Properties predicted by machine learning for real and hypothetical materials (not simulated directly).

Ta2Se/ML ZrSe2 was studied in ML-r2SCAN+rVV10, where its rigid work of separation equals 0.4 J/m^2. graphite/ML PdS2 was studied in ML-r2SCAN+rVV10, where its rigid work of separation equals 0.3 J/m^2. Within ML-r2SCAN+rVV10, 1T-TaS2/ML SnSe2 is found to have a rigid work of separation of 0.3 J/m^2. monolayer α-In2Se3 (tetrahedral In down) on Fe(100) was studied in ML-r2SCAN+rVV10, where its rigid work of separation equals 4.3 J/m^2. Within ML-r2SCAN+rVV10, CoSi2(110)/ML GaTe is found to have a rigid work of separation of 0.6 J/m^2. Ag(100)/ML Bi2Se3 was studied in ML-r2SCAN+rVV10, where its rigid work of separation equals 0.8 J/m^2. Within ML-r2SCAN+rVV10, Nb2CS2/ML MoSi2N4 is found to have a rigid work of separation of 0.3 J/m^2. Within ML-r2SCAN+rVV10, TaS2/ML TiS3 is found to have a rigid work of separation of 0.3 J/m^2. Within ML-r2SCAN+rVV10, monolayer PtS2 on TaSe2 is found to have a rigid work of separation of 0.3 J/m^2. monolayer ZrS2 on ZrTe2 was studied in ML-r2SCAN+rVV10, where its rigid work of separation equals 0.2 J/m^2. Cu(111)/ML MoS2 was studied in ML-r2SCAN+rVV10, where its rigid work of separation equals 1.0 J/m^2. Within ML-r2SCAN+rVV10, IrTe2/ML GeS is found to have a rigid work of separation of 0.3 J/m^2. Sb(01-12)/ML WS2 was studied in ML-r2SCAN+rVV10, where its rigid work of separation equals 0.3 J/m^2. Within ML-r2SCAN+rVV10, Sb(0001)/ML WSi2N4 is found to have a rigid work of separation of 0.2 J/m^2. Pb(100)/ML WSi2N4 was studied in ML-r2SCAN+rVV10, where its rigid work of separation equals 0.3 J/m^2. Within ML-r2SCAN+rVV10, Sn(101)/ML BiOI is found to have a rigid work of separation of 0.3 J/m^2. Within ML-r2SCAN+rVV10, monolayer PdS2 on Tl(10-10) is found to have a rigid work of separation of 0.5 J/m^2. Within ML-r2SCAN+rVV10, PtTe/ML ZrS2 is found to have a rigid work of separation of 0.3 J/m^2. Td-WTe2/ML ZrNCl was studied in ML-r2SCAN+rVV10, where its rigid work of separation equals 0.2 J/m^2. monolayer SnSe on Cu(110) was studied in ML-r2SCAN+rVV10, where its rigid work of separation equals 1.6 J/m^2. monolayer WSi2N4 on HfSiS was studied in ML-r2SCAN+rVV10, where its rigid work of separation equals 0.3 J/m^2. Mg(10-10)/ML SnO was studied in ML-r2SCAN+rVV10, where its rigid work of separation equals 0.4 J/m^2. In(001)/ML phosphorene was studied in ML-r2SCAN+rVV10, where its rigid work of separation equals 0.5 J/m^2. Within ML-r2SCAN+rVV10, TaC(100)/ML HfSe2 is found to have a rigid work of separation of 0.9 J/m^2. Within ML-r2SCAN+rVV10, Pt(110)/ML Bi2Te3 is found to have a rigid work of separation of 2.7 J/m^2. In(101)/ML MoS2 was studied in ML-r2SCAN+rVV10, where its rigid work of separation equals 0.5 J/m^2. Within ML-r2SCAN+rVV10, Au(110)/ML α-In2Se3 (tetrahedral In down) is found to have a rigid work of separation of 0.6 J/m^2. Within ML-r2SCAN+rVV10, Pt3Sn(111)/ML BiOCl is found to have a rigid work of separation of 0.3 J/m^2. Within ML-r2SCAN+rVV10, monolayer MoS2 on IrO2(110) is found to have a rigid work of separation of 0.5 J/m^2. monolayer PtSe2 on Ag(100) was studied in ML-r2SCAN+rVV10, where its rigid work of separation equals 0.9 J/m^2. Within ML-r2SCAN+rVV10, monolayer MoTe2 on Pb(100) is found to have a rigid work of separation of 0.4 J/m^2. Within ML-r2SCAN+rVV10, Hf(10-10)/ML MoSi2N4 is found to have a rigid work of separation of 0.7 J/m^2.